Estimates for ideal, clean interfaces

crystal, functional, remark, W_sep [J/m^2]
Fm-3m TbAs(100) on Cmmm Ta5B6(111), ML-r2SCAN+rVV10, -, 2.27
P21/c Co2Al9(001) on Cmcm BaZnOS(010), ML-r2SCAN+rVV10, this method failed a lab check: work of separation, 0.83
R-3c LaAlO3(01-12) on Cmcm Gd3NbO7(010), ML-r2SCAN+rVV10, -, 3.07
cubic Ag(100)/orthorhombic PbCl2(100) interface, ML-r2SCAN+rVV10, this method failed a lab check: work of separation, 0.39
I41/amd YSi2(001) on Im-3m Cs(100), ML-r2SCAN+rVV10, -, 1.07
cubic V3Si(100)/cubic BaS(100) interface, ML-r2SCAN+rVV10, this method failed a lab check: work of separation, 1.8
P63/mmc Be(10-11) on P-3m1 Mg3Sb2(10-11), ML-r2SCAN+rVV10, this method failed a lab check: work of separation, 1
P6/mmm TaB2(10-11) on P63/mmc BN(0001), ML-r2SCAN+rVV10, this method failed a lab check: work of separation, 0.35
Pd(111)–MgF2(100) interface, ML-r2SCAN+rVV10, this method failed a lab check: a work of adhesion's change between two substrates, 0.48
R-3m KLaO2(10-14) on Fm-3m RbCl(100), ML-r2SCAN+rVV10, -, 0.34
cubic KBr(110)/orthorhombic ZnO2H2(101) interface, ML-r2SCAN+rVV10, -, 0.42
tetragonal Sr2ZnN2(001)/monoclinic Pb2O3(100) interface, ML-r2SCAN+rVV10, -, 1.03
Fm-3m Pt(110) on Fm-3m LiI(110), ML-r2SCAN+rVV10, this method failed a lab check: work of separation, 1.17
cubic Pt(111)/orthorhombic SiS2(010) interface, ML-r2SCAN+rVV10, this method failed a lab check: work of separation, 0.72
R-3m B13C2(0001) on Pm-3m PrMg(111), ML-r2SCAN+rVV10, -, 4.44
tetragonal Pd4Se(100)/orthorhombic NiB(110) interface, ML-r2SCAN+rVV10, -, 3.52
cubic Ir(110)/trigonal SiO2(01-11) interface, ML-r2SCAN+rVV10, this method failed a lab check: work of separation, 1.76
Sc(0001)–Ti-terminated CaTiO3(010) interface, ML-r2SCAN+rVV10, this method failed a lab check: a work of adhesion's change between two substrates, 2.92
F-43m YNiBi(100) on I4/mmm Ca4Bi2O(001), ML-r2SCAN+rVV10, -, 1.49
monoclinic Ti8Se3(20-1)/triclinic Fe3Al2Si3(001) interface, ML-r2SCAN+rVV10, this method failed a lab check: work of separation, 3.93
cubic PrMg(100)/SiO2(001) (P41212) interface, ML-r2SCAN+rVV10, this method failed a lab check: work of separation, 2.85
tetragonal NbAs(101)/orthorhombic Fe3Al2Si4(001) interface, ML-r2SCAN+rVV10, -, 4.26
In(101)–Ti-terminated PbTiO3(100) interface, ML-r2SCAN+rVV10, this method failed a lab check: a work of adhesion's change between two substrates, 0.65
Cu(111)–NaTaO3(001) interface, ML-r2SCAN+rVV10, this method failed a lab check: a work of adhesion's change between two substrates, 0.8